Bi3ScSn2Te8 (space group C2/m), H_i, at the chemical potential limit most favorable to the defect by ML-r2SCAN+rVV10 with HSE06 band edges (remark: further charges may be stable) → E_form (EF at midgap) 1.56 eV
BeSrSi2As4 (space group I-4), As vacancy, in the growth that favours it most by ML-r2SCAN with HSE06 band edges (remark: further charges may be stable) → E_form (EF at midgap) 1.85 eV
ordered GeTe0.5S0.5 (space group Pmc21), Vac_Te, at the chemical potential limit most favorable to the defect by ML-r2SCAN+rVV10 with HSE06 band edges (remark: further charges may be stable) → E_form (EF at midgap) 1.36 eV
ordered In0.25Ga0.75P (space group P-43m), Mg_In, at the chemical potential limit most favorable to the defect by ML-r2SCAN with HSE06 band edges (remark: further charges may be stable) → E_form (EF at midgap) 0.30 eV
Lu3ScO6 (space group R-3), interstitial H, in the growth that favours it most by ML-r2SCAN with HSE06 band edges (remark: further charges may be stable) → E_form (EF at midgap) 1.24 eV
Al2Te3 (space group I-42d), Al vacancy, in the growth that favours it most by ML-r2SCAN with HSE06 band edges (remark: further charges may be stable) → E_form (EF at midgap) 0.78 eV
Cr2Co7Sb2AsO20 (space group Cmcm), Vac_O, at the chemical potential limit most favorable to the defect by ML-r2SCAN with HSE06 band edges (remark: further charges may be stable) → E_form (EF at midgap) 1.72 eV
TaVO4F2 (space group P1), H_i, at the chemical potential limit most favorable to the defect by ML-r2SCAN with HSE06 band edges (remark: further charges may be stable) → E_form (EF at midgap) -0.78 eV
Mg6GeO8 (space group Fm-3m), N_O, at the chemical potential limit most favorable to the defect by ML-r2SCAN with HSE06 band edges (remark: further charges may be stable) → E_form (EF at midgap) 3.34 eV
Si2ON2 (space group Cmc21), C_N, at the chemical potential limit most favorable to the defect by ML-r2SCAN with HSE06 band edges (remark: further charges may be stable) → E_form (EF at midgap) 1.45 eV
Zn3VN3 (space group Cmcm), O_N, at the chemical potential limit most favorable to the defect by ML-r2SCAN with HSE06 band edges (remark: further charges may be stable) → E_form (EF at midgap) 0.54 eV
monoclinic fergusonite-type HoNbO4, H_i, at the chemical potential limit most favorable to the defect by ML-r2SCAN with HSE06 band edges (remark: further charges may be stable) → E_form (EF at midgap) 0.74 eV
Nb2Pd3Se8 (space group Pbam), interstitial H, in the growth that favours it most by ML-r2SCAN with HSE06 band edges (remark: further charges may be stable) → E_form (EF at midgap) 1.07 eV
SrLiSb (space group P63/mmc), interstitial Li, in the growth that favours it most by ML-r2SCAN+rVV10 with HSE06 band edges (remark: further charges may be stable) → E_form (EF at midgap) 0.69 eV
Zr2N2S (space group Immm), S_i, at the chemical potential limit most favorable to the defect by ML-r2SCAN with HSE06 band edges (remark: further charges may be stable) → E_form (EF at midgap) 1.42 eV
SrMgB2O5 (space group P21/c), N_O, at the chemical potential limit most favorable to the defect by ML-r2SCAN with HSE06 band edges (remark: further charges may be stable) → E_form (EF at midgap) 1.78 eV